Estimates for ideal, clean interfaces

{"formula": "Pm-3m ZrRh3(110)/I4/mcm Co2B(101) interface", "xc": "ML-estimated r2SCAN+rVV10", "ideal work of separation [J/m²]": 4.6}
{"formula": "P-6m2 LiPd(10-11) on C2/m Y2Si2O7(110)", "xc": "ML-estimated r2SCAN+rVV10", "remark": "this method failed a lab check: work of separation", "ideal work of separation [J/m²]": 1.5}
{"formula": "Pbam Bi2Al4O9(100)/Fm-3m K2SiF6(110) interface", "xc": "ML-estimated r2SCAN+rVV10", "ideal work of separation [J/m²]": 0.4}
{"formula": "R-3m PdCoO2(0001) on I4/mmm TiH2(112)", "xc": "ML-estimated r2SCAN+rVV10", "ideal work of separation [J/m²]": 4.2}